Surrogate-model predictions

formula, functional, remark, ideal work of separation [J/m²]
body-centered cubic molybdenum(110)/trigonal lanthanum oxysulfide (01-11) interface, ML-r²SCAN+rVV10, this method failed a lab check: work of separation, 1.4
Cu(111) on SiO2(001) (α-cristobalite structure), ML-r²SCAN+rVV10, this method failed a lab check: a work of adhesion's change between two substrates, 1.5
hexagonal technetium(0001)/cubic copper tantalum selenide (110) interface, ML-r²SCAN+rVV10, this method failed a lab check: work of separation, 1.4
orthorhombic strontium pyroniobate (010)/monoclinic Ba3As14(010) interface, ML-r²SCAN+rVV10, -, 0.4